formula & functional & remark & effective workfunction Φ$_{eff}$ [eV] \\
\hline
Mo$_3$V gate on a-HfO$_2$, with 4.5 O/nm² at the interface & ML-r2SCAN & a learned potential made the glass; this method failed a lab check & 4.15 \\
Al3Au on amorphous ZrO2 & ML-r2SCAN & a learned potential made the glass; this method failed a lab check & 3.62 \\
crystalline Al$_3$W gate on a-Al$_2$O$_3$, with 2 O/nm² at the interface & ML-r2SCAN & a learned potential made the glass; this method failed a lab check & 3.81 \\
AlPt gate on a-HfSiO$_4$ & ML-r2SCAN & a learned potential made the glass; this method failed a lab check & 4.37 \\
Hf$_3$Pb gate on a-HfSiO$_4$ & ML-r2SCAN & a learned potential made the glass; this method failed a lab check & 4.02 \\
Re3Bi on amorphous Al2O3 & ML-r2SCAN & a learned potential made the glass; this method failed a lab check & 4.39 \\
Tl3V on amorphous ZrO2 & ML-r2SCAN & a learned potential made the glass; this method failed a lab check & 3.92 \\
Zr3W on amorphous SiO2 & ML-r2SCAN & a learned potential made the glass; this method failed a lab check & 3.60 \\
AlRe gate on a-HfSiO$_4$ & ML-r2SCAN & a learned potential made the glass; this method failed a lab check & 4.04 \\
Pt$_3$Ba gate on a-HfSiO$_4$ & ML-r2SCAN & a learned potential made the glass; this method failed a lab check & 3.86 \\
Ni3Ru on amorphous ZrO2 & ML-r2SCAN & a learned potential made the glass; this method failed a lab check & 4.41 \\
PbHf gate on a-HfO$_2$ & ML-r2SCAN & a learned potential made the glass; this method failed a lab check & 3.60 \\
IrY on amorphous HfO2 with 2 O/nm² between them & ML-r2SCAN & a learned potential made the glass; this method failed a lab check & 3.59 \\
Y$_3$Pt gate on a-HfSiO$_4$, with 2 O/nm² at the interface & ML-r2SCAN & a learned potential made the glass; this method failed a lab check & 3.71 \\
Bi3Ta on amorphous SiO2 & ML-r2SCAN & a learned potential made the glass; this method failed a lab check & 4.11 \\
VW gate on a-SiO$_2$ & ML-r2SCAN & a learned potential made the glass; this method failed a lab check & 4.03 \\
largely disordered La$_3$Ir gate on a-HfSiO$_4$ & ML-r2SCAN & a learned potential made the glass; this method failed a lab check & 3.63 \\
Au$_3$Ga gate on a-Al$_2$O$_3$ & ML-r2SCAN & a learned potential made the glass; this method failed a lab check & 4.42 \\
largely disordered BeW gate on a-Al$_2$O$_3$ & ML-r2SCAN & a learned potential made the glass; this method failed a lab check & 4.13 \\
crystalline MoV gate on a-Al$_2$O$_3$, with 7 O/nm² at the interface & ML-r2SCAN & a learned potential made the glass; this method failed a lab check & 4.70 \\
WCr gate on a-Al$_2$O$_3$ & ML-r2SCAN & a learned potential made the glass; this method failed a lab check & 4.06 \\
Re$_3$La gate on a-HfSiO$_4$ & ML-r2SCAN & a learned potential made the glass; this method failed a lab check & 3.73 \\
largely disordered Ba3Al on amorphous SiO2 & ML-r2SCAN & a learned potential made the glass; this method failed a lab check & 2.79 \\
TaSc on amorphous Al2O3 & ML-r2SCAN & a learned potential made the glass; this method failed a lab check & 3.48 \\
IrAl gate on a-HfO$_2$ & ML-r2SCAN & a learned potential made the glass; this method failed a lab check & 3.98 \\
crystalline Hf$_3$Ag gate on a-Al$_2$O$_3$, with 2 O/nm² at the interface & ML-r2SCAN & a learned potential made the glass; this method failed a lab check & 3.67 \\
crystalline Nb$_3$VC$_4$ gate on a-Al$_2$O$_3$, with 4.5 O/nm² at the interface & ML-r2SCAN & a learned potential made the glass; this method failed a lab check & 4.15 \\
crystalline TiWC$_2$ gate on a-HfO$_2$, with 2 O/nm² at the interface & ML-r2SCAN & a learned potential made the glass; this method failed a lab check & 5.13 \\
MoAl gate on a-HfO$_2$ & ML-r2SCAN & a learned potential made the glass; this method failed a lab check & 3.62 \\
IrZr gate on a-Al$_2$O$_3$, with 2 O/nm² at the interface & ML-r2SCAN & a learned potential made the glass; this method failed a lab check & 3.86 \\
OsTa gate on a-HfO$_2$, with 2 O/nm² at the interface & ML-r2SCAN & a learned potential made the glass; this method failed a lab check & 4.14 \\
BaTa gate on a-HfO$_2$ & ML-r2SCAN & a learned potential made the glass; this method failed a lab check & 3.26 \\